{"formula": "Si2BiAu3S3", "sg": "I4mm", "case": "(114) surface", "xc": "ML-r2SCAN", "surface energy [J/m2]": 0.3}